| crystal | space group | method | bulk modulus K [GPa] |
|---|---|---|---|
| NaCsTe | C2/m | ML-r2SCAN+rVV10 | 15.5 |
| Ta₁₇SbN₃₀ | Amm2 | ML-r2SCAN meta-GGA | 240 |
| BaPrAlO4 | C2 | ML-r2SCAN meta-GGA | 113 |
| In₇NP₆ | Pna2₁ | ML-r2SCAN+rVV10 | 75 |
| GeErTe₂I | R3̄m | ML-r2SCAN+rVV10 | 24.6 |
| NiRhVS4 | Imma | ML-r2SCAN meta-GGA | 109 |
| SiB₂ | P2₁/m | ML-r2SCAN meta-GGA | 166 |
| Al₂SiSe₄ | P3̄m1 | ML-r2SCAN+rVV10 | 34.5 |
| SnMo₂Sc₂ | C2/c | ML-r2SCAN meta-GGA | 118 |
| Sn₄Ir₆Zr | P6̄m2 | ML-r2SCAN meta-GGA | 201 |
| MgOsB4 | Pbam | ML-r2SCAN meta-GGA | 233 |
| TlSbI₄ | P2₁2₁2₁ | ML-r2SCAN meta-GGA | 9.0 |
| V3Mn3Ge2 | R32 | ML-r2SCAN meta-GGA | 104 |
| AlZn₂Ba | Amm2 | ML-r2SCAN meta-GGA | 41.5 |
| PdMn₃S₆ | Immm | ML-r2SCAN meta-GGA | 65 |
| Fe₇Al₁₁SrO₂₈ | P3₁12 | ML-r2SCAN+U | 205 |